Learned estimates of DFT results for materials that may not exist (not calculations).

Crystal, Symmetry, Functional, Estimated band gap [eV]
Ge14H12FeN2O8S2, P-1, ML-DFT-HSE06, 2.37
Sr2YCoO6 (strontium yttrium cobalt oxide), I4/mmm, ML-DFT-HSE06, 1.52
GeSi3C4, Pmn2_1, ML-HSE06+D3, 3.28
GeTe2, R3, ML-DD-RSH-CAM with spin-orbit coupling, 1.18
Al8SbP7, F-43m, ML-DFT-HSE06, 1.61
Cs3YbBr6, P42/m, ML-DFT-HSE06, 2.90
Y4GaAlO, Cmcm, ML-DFT-HSE06, 0.00
CsKInSb2 (cesium potassium indium antimonide), Pnma, ML-DFT-HSE06, 1.23
YBiW2O9 (yttrium bismuth tungsten oxide), P2_1/c, ML-DFT-HSE06, 4.49
Cd3Ga2Si2As2P2S4, Pc, ML-DFT-HSE06, 2.37
LiV2O4 (lithium vanadium oxide), R-3m, ML-DFT-HSE06, 0.92
ZnAlON, R32, ML-G0W0 with spin-orbit coupling, 4.07